Surrogate-model predictions

rock-salt TaC, Ge on C moving with a neighbouring V_C | estimated r2SCAN | migration barrier 4.41 eV
SiC, Cl_Si–V_Si complex in the +1 charge state, 3C | estimated HSE06 | kinetic barrier to long-range diffusion 5.9 eV
Ge (space group Fd-3m), migration of interstitial phosphorus, diamond-cubic, charge +1 | surrogate HSE06 | kinetic barrier to long-range diffusion 0.47 eV
ZnTe (space group F-43m), Hf migration by the vacancy mechanism, zinc-blende, on Zn's site, paired with a vacancy of Zn, charge -2 | ML-estimated r2SCAN | migration barrier 1.49 eV
bulk 2H-WS2, interstitial Hf atom with charge +2 | estimated r2SCAN | migration barrier 1.49 eV
In2O3 (space group Ia-3), -1 state of vacancy-assisted N on O sites (with V_O), bixbyite | ML-r2SCAN | long-range migration barrier 2.38 eV
monoclinic ZrO2, mobile interstitial Pt carrying total charge +1 | ML-estimated r2SCAN | kinetic barrier to long-range diffusion 2.78 eV
HfO2 (space group P21/c), Fe_int [0], monoclinic | surrogate r2SCAN | kinetic barrier to long-range diffusion 2.32 eV
rutile tin dioxide, interstitial vanadium diffusion, 2+ charge state | ML-estimated HSE | migration barrier 0.98 eV
SnO, interstitial Mg [+2], tetragonal | ML-estimated r2SCAN | activation energy for migration 0.64 eV
Si (space group Fd-3m), tin migration by the vacancy mechanism, diamond-cubic, on Si's site, paired with a vacancy of Si, charge -2 | ML-predicted r2SCAN | activation energy for migration 1.56 eV
Al2O3 (space group C2/m), Cu on interstitial sites, q = +2, θ-phase | surrogate HSE06 | activation energy for migration 0.32 eV
GaSb, Ge_Ga–V_Ga pair in charge state +2, zinc-blende | surrogate r2SCAN | energy barrier for diffusion (excluding formation) 1.85 eV
quartz-type GeO2, Mo atom at an interstitial site with charge +2 | estimated HSE06 | long-range migration barrier 1.34 eV
CdTe (space group F-43m), Hf migration by the vacancy mechanism, zinc-blende, on Cd's site, paired with a vacancy of Cd, charge 0 | ML-estimated HSE06 | long-range migration barrier 1.46 eV
Au, Ca_Au with a neighbouring V_Au, fcc | ML-r2SCAN | long-range migration barrier 1.13 eV